# Approximate values from a learned model for materials that may not exist

With ML-r2SCAN, we obtain for C3VAl2 (Cmmm) an rms electron group velocity at E_F of 3.81 ×10⁵ m/s. With ML-r2SCAN, we obtain for Al18As4Ce3Th3 (P63/mmc) an rms electron group velocity at E_F of 3.38 ×10⁵ m/s. Calculations on NiTlY (P-62m) with ML-r2SCAN yield an rms electron group velocity at E_F of 3.43 ×10⁵ m/s. Calculations on MnGa3Ni3Sn9 (P2) with ML-r2SCAN yield an rms electron group velocity at E_F of 4.80 ×10⁵ m/s. With ML-r2SCAN, we obtain for Sr2F5Pd5 (Amm2) an rms electron group velocity at E_F of 3.44 ×10⁵ m/s. With ML-r2SCAN, we obtain for SrRuCuGa (R3m) an rms electron group velocity at E_F of 5.57 ×10⁵ m/s. Calculations on CoGa5Rh4 (P4/mmm) with ML-r2SCAN yield an rms electron group velocity at E_F of 5.91 ×10⁵ m/s. Calculations on In5Si (Cm) with ML-r2SCAN yield an rms electron group velocity at E_F of 11.5 ×10⁵ m/s. Calculations on Nb3V3P4 (P1) with ML-r2SCAN yield an rms electron group velocity at E_F of 2.07 ×10⁵ m/s. Calculations on CuNb4Ni (P4/mcc) with ML-r2SCAN yield an rms electron group velocity at E_F of 2.52 ×10⁵ m/s. With ML-r2SCAN, we obtain for DyPdTl (Imm2) an rms electron group velocity at E_F of 4.22 ×10⁵ m/s. With ML-r2SCAN+U, we obtain for AlBa3O5 (I4/mcm) an rms electron group velocity at E_F of 1.33 ×10⁵ m/s. Calculations on AsMoO4 (Cmmm) with ML-r2SCAN yield an rms electron group velocity at E_F of 4.45 ×10⁵ m/s. With ML-r2SCAN, we obtain for CrRu3Ni12 (P4/mmm) an rms electron group velocity at E_F of 2.85 ×10⁵ m/s. Calculations on CaLa3Ni2 (Fmmm) with ML-r2SCAN yield an rms electron group velocity at E_F of 2.70 ×10⁵ m/s. Calculations on AsLaTeTm (R3m) with ML-r2SCAN+rVV10 yield an rms electron group velocity at E_F of 5.93 ×10⁵ m/s. Calculations on Ba4NiO12Os2 (R-3m) with ML-r2SCAN+U yield an rms electron group velocity at E_F of 0.82 ×10⁵ m/s. Calculations on Ir3Cu (P4/mmm) with ML-r2SCAN yield an rms electron group velocity at E_F of 6.06 ×10⁵ m/s. Calculations on Cu4La3O2Sb4 (I4/mmm) with ML-r2SCAN yield an rms electron group velocity at E_F of 5.39 ×10⁵ m/s. With ML-r2SCAN, we obtain for Ni2OSrZr (Cmcm) an rms electron group velocity at E_F of 3.15 ×10⁵ m/s. Calculations on Ca2GaGe2 (P4/mbm) with ML-r2SCAN yield an rms electron group velocity at E_F of 5.83 ×10⁵ m/s. Calculations on Au2La2Sn (P4/mbm) with ML-r2SCAN yield an rms electron group velocity at E_F of 5.32 ×10⁵ m/s. With ML-r2SCAN, we obtain for Ba2PtRh3Sb4 (P-4m2) an rms electron group velocity at E_F of 4.89 ×10⁵ m/s. Calculations on Bi4Sc5Se (I4/m) with ML-r2SCAN+rVV10 yield an rms electron group velocity at E_F of 5.51 ×10⁵ m/s. Calculations on Ga6Ir4Sr (P42/m) with ML-r2SCAN yield an rms electron group velocity at E_F of 4.14 ×10⁵ m/s. With ML-r2SCAN, we obtain for CFe2Ru2Zn2 (C2/m) an rms electron group velocity at E_F of 3.14 ×10⁵ m/s. With ML-r2SCAN, we obtain for Cd2LaCu3O7 (P4mm) an rms electron group velocity at E_F of 3.57 ×10⁵ m/s. Calculations on Al2Mg3Mn3Pd3Sc (P42/m) with ML-r2SCAN yield an rms electron group velocity at E_F of 3.85 ×10⁵ m/s. With ML-r2SCAN, we obtain for Ge5Li3Ni6Pr3 (P-4) an rms electron group velocity at E_F of 2.97 ×10⁵ m/s. With ML-r2SCAN, we obtain for BaSr4Ag (P21/m) an rms electron group velocity at E_F of 2.61 ×10⁵ m/s. With ML-r2SCAN, we obtain for Cu2MoPt8 (C2/m) an rms electron group velocity at E_F of 2.50 ×10⁵ m/s. With ML-r2SCAN, we obtain for Ca3Pd4Zn2 (C2/m) an rms electron group velocity at E_F of 6.69 ×10⁵ m/s.